TlTaW2Te6 [P-62m], (10-10) surface; ML-r2SCAN meta-GGA; F adsorption energy (r2SCAN) -1.41 eV